Estimated by a model fitted to DFT

Formula  Case  Functional  Remark  Result
baddeleyite-type HfO2  Ti at a site normally held by Hf directly beside a single Cu interstitial  ML-predicted HSE06  shallow levels aren't counted  E(-1/-2) − E_VBM 5.28 eV
c-BN  Ca substituting for B and C on the N sublattice on neighbouring sites  ML-estimated HSE06  shallow levels aren't counted  (0/-1) level measured from the valence band maximum 2.05 eV
diamond cubic Si  nearest-neighbor pair of interstitial manganese and indium at a silicon site  ML-estimated HSE06  shallow levels aren't counted  +1/0 ionization level above the VBM 0.84 eV
baddeleyite (ZrO$_2$)  interstitial C adjacent to interstitial vanadium  ML-estimated HSE06  shallow levels aren't counted  transition level above valence band (-1/-2) 4.75 eV